Approximate values from a learned model for materials that may not exist (not simulated directly).

ML-r2SCAN run on Y4Sc2Ga4Cu3Ni4Ir (P-4m2, tetragonal) finished: volume = 17.0 Å^3/atom
ML-r2SCAN run on IrGe3Ni3 (P63/m) finished: volume = 13.3 Å^3/atom